Calculated results with some random noise added

hafnon, HfSiO4, first-neighbour pair formed by one La atom in place of a host Hf atom and the P_Si substitutional defect by approximate HSE06 → binding energy (positive if they attract) (Fermi level at mid-gap) 0.21 eV
monoclinic ZrO2, Ca occupying one Zr site and a single Sc atom replacing Zr side by side by approximate HSE06 (remark: the host may rearrange around Ca_Zr–Sc_Zr(-1); the host may rearrange around Ca_Zr(0)) → complex binding energy for total charge -1 0.49 eV
wurtzite GaN, lithium replacing a gallium atom next to manganese substituting for gallium by approximate HSE06 → binding energy (positive if they attract) (Li_Ga(-1) + Mn_Ga(0) → Li_Ga–Mn_Ga(-1)) 0.91 eV
4H-SiC, B at a Si site next to substitutional Sc on the Si sublattice by approximate HSE06 → fixed-charge binding energy (q = -2) -0.35 eV